Predictions of a model fitted to DFT for real and hypothetical materials:

ML-r²SCAN+rVV10 gives CdCON2H4F2 (space group No. 2) (remark: without LO-TO splitting) an ω_max(Γ) of 3637 cm-1.
ML-r²SCAN+rVV10 predicts that the aluminum zinc mercury telluride Al2ZnHgTe9 (space group No. 1) (remark: without LO-TO splitting) has an ω_max(Γ) of 315 cm-1.
ML-r²SCAN+U gives ZnFeAs2O7 (space group P21/c) (remark: without LO-TO splitting) an ω_max(Γ) of 924 cm-1.
ML-HSE06 predicts that TeSO4 (space group Pnma) (remark: without LO-TO splitting) has an ω_max(Γ) of 1230 cm-1.
ML-r2SCAN predicts that CuYSrSeS2 (space group No. 63) (remark: without LO-TO splitting) has an ω_max(Γ) of 283 cm-1.
ML-r²SCANh gives MgSi2SnAs4 (space group No. 1) (remark: without LO-TO splitting) an ω_max(Γ) of 440 cm-1.
ML-r²SCAN+rVV10 gives AgPb2F10P (space group No. 140) (remark: without LO-TO splitting) an ω_max(Γ) of 832 cm-1.
ML-r2SCAN gives Na2GaBO4 (space group P1) (remark: without LO-TO splitting) an ω_max(Γ) of 1076 cm-1.
ML-r²SCAN+U gives gadolinium ferrite (space group No. 161) (remark: without LO-TO splitting) an ω_max(Γ) of 671 cm-1.
ML-HSE06 predicts that MnH10C8N12O4 (space group P-1) (remark: without LO-TO splitting) has an ω_max(Γ) of 3447 cm-1.
ML-r²SCAN+rVV10 gives the calcium silver bismuth selenide CaAgBiSe3 (space group No. 11) (remark: without LO-TO splitting) an ω_max(Γ) of 193 cm-1.
ML-r²SCAN+U predicts that the nickel gallium oxide Ni2Ga2O5 (space group No. 51) (remark: without LO-TO splitting) has an ω_max(Γ) of 726 cm-1.